# Estimates from a network trained on simulations for real and hypothetical materials (not simulated directly)

Cs2LiRhCl6 [Fm-3m], (111) surface by ML-r2SCAN → VBM depth below vacuum 5.48 eV
Ti5Sc2B8S3 [P-3m1] by ML-r2SCAN+rVV10 → shear modulus μ 171 GPa
Na dissolved in Ru at 700 K by ML-r2SCAN → Gibbs energy of GB segregation -0.93 eV
MnTl2As2S6 [P-3] by ML-HSE06 with spin-orbit coupling where it matters, averaged at 300 K → ⟨m_h*⟩ (HSE06) 1.52 m_e